Surrogate-model predictions

the P-6m2 MoP(10-10)/Pmn2_1 Cu2CdGeS4(110) interface was studied in ML-predicted r2SCAN+rVV10 (remark: this method failed a lab check: work of separation), where its W_sep equals 0.79 J m-2.